Rough figures, taken from calculations and perturbed at random.

The table lists the approximate HSE06 + spin-orbit coupling valence band discontinuity ΔEv (positive if higher in AlAs0.0625P0.9375) for the junction between AlAsP (P fraction 0.9375) and GaAsP (P fraction 0.6875), coherently strained to (001)-oriented GaAs0.3125P0.6875 as -0.7 eV.
For In0.875Ga0.125As0.5Sb0.5/In0.0625Ga0.9375Sb on Al0.9375Ga0.0625Sb(001), the approximate HSE06 + spin-orbit coupling valence band discontinuity ΔEv (positive if higher in In0.875Ga0.125As0.5Sb0.5) is about 0.00 eV.
According to approximate HSE06 + spin-orbit coupling, the valence band discontinuity ΔEv (positive if higher in Al0.1875Ga0.8125Sb) for the junction between AlGaSb (Al fraction 0.1875) and InAsSb (Sb fraction 0.25), coherently strained to (001)-oriented GaSb equals 0.2 eV.
For Hg0.25Mg0.75S0.0625Se0.9375/Hg0.0625Cd0.5625Mg0.375Se on Hg0.625Zn0.375Se(001), approximate HSE06 + spin-orbit coupling gives the valence band discontinuity ΔEv (positive if higher in Hg0.25Mg0.75S0.0625Se0.9375) as -0.2 eV.
The predicted valence band discontinuity ΔEv (positive if higher in Si0.03125Ge0.96875) for Si0.03125Ge0.96875/Zn0.3125Cd0.625Mg0.0625S on GaAs(110), using approximate HSE06 + spin-orbit coupling, is about 2.08 eV.
As for Si/Si0.75Ge0.25 on Si0.75Ge0.25(001), the valence band discontinuity ΔEv (positive if higher in Si) with approximate HSE06 + spin-orbit coupling comes out at about -0.33 eV.
The predicted valence band discontinuity ΔEv (positive if higher in In0.3125Al0.25Ga0.4375As) for In0.3125Al0.25Ga0.4375As/InP on InP(110), using approximate HSE06 + spin-orbit coupling, is 0.14 eV.
Within approximate HSE06 + spin-orbit coupling, the valence band discontinuity ΔEv (positive if higher in Al0.625Ga0.375As0.6875P0.3125) for the junction between Al0.625Ga0.375As0.6875P0.3125 and AlGaAs (Al fraction 0.8125), coherently strained to (001)-oriented GaAs comes to -0.07 eV.
For the junction between In0.25Al0.5Ga0.25As0.625Sb0.375 and AlAsSb (Sb fraction 0.625), coherently strained to (001)-oriented In0.875Al0.125P, the valence band discontinuity ΔEv (positive if higher in In0.25Al0.5Ga0.25As0.625Sb0.375) at the approximate HSE06 + spin-orbit coupling level of theory is -0.02 eV.
For a system consisting of the junction between In0.125Al0.8125Ga0.0625As0.875Sb0.125 and AlAsSb (Sb fraction 0.8125), coherently strained to (001)-oriented InP, the approximate HSE06 + spin-orbit coupling valence band discontinuity ΔEv (positive if higher in In0.125Al0.8125Ga0.0625As0.875Sb0.125) is -0.5 eV.
Within approximate HSE06 + spin-orbit coupling, the valence band discontinuity ΔEv (positive if higher in Hg0.125Zn0.375Cd0.5S0.4375Se0.5625) for the junction between Hg0.125Zn0.375Cd0.5S0.4375Se0.5625 and Hg0.1875Mg0.8125S0.75Te0.25, coherently strained to (001)-oriented InP comes to about -0.1 eV.
Based on approximate HSE06 + spin-orbit coupling, the valence band discontinuity ΔEv (positive if higher in Al0.0625Ga0.9375N) for the junction between AlGaN (Al fraction 0.0625) and InGaN (In fraction 0.25), coherently strained to (0001)-oriented ZnO (remark: this method failed a lab check: barrier for holes) is estimated at about -0.1 eV.
If you need the valence band discontinuity ΔEv (positive if higher in LaLu0.5Y0.5O3) for the junction between LaLu0.5Y0.5O3 and Ba0.5Pb0.5HfO3, coherently strained to (001)-oriented LaLu0.5Y0.5O3, approximate dielectric-dependent hybrid + spin-orbit coupling gives about -0.02 eV.
Approximate HSE06 + spin-orbit coupling valence band discontinuity ΔEv (positive if higher in Si0.8125Ge0.1875) for the junction between SiGe (Ge fraction 0.1875) and SiSn (Sn fraction 0.0625), coherently strained to (001)-oriented Si0.9375Sn0.0625: 0.29 eV.
In the approximate dielectric-dependent hybrid + spin-orbit coupling description of the junction between PbTiO3 and Ca0.5Pb0.5Sn0.25Ti0.75O3, coherently strained to (001)-oriented LSAT, the valence band discontinuity ΔEv (positive if higher in PbTiO3) is 0.11 eV.
The approximate HSE06 + spin-orbit coupling number for the valence band discontinuity ΔEv (positive if higher in In0.625Al0.375P) of the junction between InAlP (In fraction 0.625) and In0.1875Al0.125Ga0.6875As, coherently strained to (001)-oriented AlAs is -0.8 eV.
Based on approximate HSE06 + spin-orbit coupling, the valence band discontinuity ΔEv (positive if higher in In0.25Al0.75Sb) for the junction between InAlSb (In fraction 0.25) and In0.8125Ga0.1875As0.6875Sb0.3125, coherently strained to (001)-oriented AlSb is estimated at 0.1 eV.
